Rough figures, taken from calculations and perturbed at random

According to approximate HSE06, C on B's site next to a vacancy of N in BN in F-43m (remark: C_B–v_N(-2) can rearrange into a lower defect; the host may rearrange around C_B–v_N(-2); C_B–v_N can rearrange into a lower defect; v_N can rearrange into a lower defect) has a pairing energy for (C_B-V_N)^{2-} formed from C_B^{-} + V_N^{-} (positive = bound) of 3.46 eV.
At the approximate HSE06 level, a complex of a C-for-Si substitution and a vacancy on the Ge sublattice in zincblende SiGe (an ordered alloy) (remark: C_Si–v_Ge(+1) can rearrange into a lower defect; C_Si–v_Ge(0) can rearrange into a lower defect; at or just beyond a band edge in HSE06) shows a (+/0) level relative to the valence band maximum of 0.12 eV.
According to approximate HSE06, a complex of a Sr-for-Zr substitution and a H interstitial in m-ZrO2 (remark: the host may rearrange around Sr_Zr–H_i(+2); a lower state of Sr_Zr–H_i(+2) may be missing; the host may rearrange around Sr_Zr–H_i(+1)) has a (2+/+) level relative to the valence band maximum of -0.06 eV.
At the approximate HSE06 level, a complex of a Ba-for-Hf substitution and a W-for-Hf substitution in monoclinic HfO2 in P21/c, No. 14 shows a (+/0) level's depth below the conduction band minimum of 4.93 eV.
At the approximate r2SCAN level, migration of the Pt_Co–V_Co pair in hcp Co shows a three-dimensional migration energy of 0.83 eV.
According to approximate HSE06, a complex of a Sr-for-Hf substitution and a vacancy on the O sublattice in HfZrO4 in Pc, No. 7 (an ordered alloy) has a (2-/4-) level relative to the valence band maximum of 5.64 eV.
At the approximate HSE06 level, a complex of an O-for-N substitution and a vacancy on the Ga sublattice in GaN shows a (0/-) level relative to the valence band maximum of 1.66 eV.
At the approximate HSE06 level, a complex of a C-for-Si substitution and a Cu interstitial in alpha-quartz SiO2 in P3221, No. 154 (remark: C_Si–Cu_i(-2) can rearrange into a lower defect; the host may rearrange around C_Si–Cu_i(-2); some electrons of C_Si–Cu_i(-2) may be the host's own; C_Si–Cu_i can rearrange into a lower defect; the host may rearrange around Cu_i(-1)) shows a pairing energy for (C_Si-Cu_i)^{2-} formed from C_Si^{0} + Cu_i^{-} + e⁻ (positive = bound) of 1.67 eV.
According to approximate HSE06, a complex of a substitutional As atom and a substitutional S atom in Ge (remark: at or just beyond a band edge in HSE06) has a (+/-) level relative to the valence band maximum of 0.61 eV.
According to approximate HSE06, Cl_i migration in rhombohedral LiTaO3 (charge state -1) (remark: In r2SCAN another form that isn't compact lies up to 0.3 eV below the one that the barrier counts from) has a three-dimensional migration energy of 0.75 eV.
At the approximate HSE06 level, Si on Sc's site next to a vacancy of O in cubic Sc2O3 in Ia-3 shows a (3+/2+) level relative to the valence band maximum of 3.73 eV.
According to approximate HSE06, C on Si's site next to Ge on Si's site in β-Si3N4 in P63/m has a pairing energy for (C_Si-Ge_Si)^{+} formed from C_Si^{+} + Ge_Si^{0} (positive = bound) of 0.54 eV.